Predictions of a model fitted to DFT (not calculations)

When CdIn6Br8 in R-3 is calculated with ML-r2SCAN+rVV10 and r2SCAN, the total infrared intensity is 1859 km/mol. We ran ML-r2SCAN on Ca2Sb2Te6 in P21/c and found that its total infrared intensity is 1313 km/mol. When Sm4ThRu4Se2O20 in P-1 is calculated with ML-PBEsol+U, the total infrared intensity is 28540 km/mol. We ran ML-r2SCAN+rVV10 and r2SCAN on CsScZnTe3 in Cmcm and found that its total infrared intensity is 1386 km/mol. We ran ML-r2SCAN and PBEsol+U on Y4Zr3Sc2O15 in P-4m2 and found that its total infrared intensity is 24767 km/mol. We ran ML-r2SCAN+U and HSE06 on CaInZnF6 in P312 and found that its total infrared intensity is 2219 km/mol. We ran ML-r2SCAN+rVV10 and r2SCAN on Fr2ZrSe3 in Cmcm and found that its total infrared intensity is 1201 km/mol. We ran ML-r2SCAN on Sr(OH)F in P212121 and found that its total infrared intensity is 1557 km/mol. We ran ML-r2SCAN+U and HSE06 on beta-barium pentafluoroaluminate and found that its total infrared intensity is 2004 km/mol. When HfZrGe4O12 in P-1 is calculated with ML-r2SCAN, the total infrared intensity is 17832 km/mol. We ran ML-r2SCAN on SrNb2TeO6 in Pbcm and found that its total infrared intensity is 12157 km/mol. We ran ML-r2SCAN on PrHo3TlAsS8 in P21/c and found that its total infrared intensity is 5718 km/mol.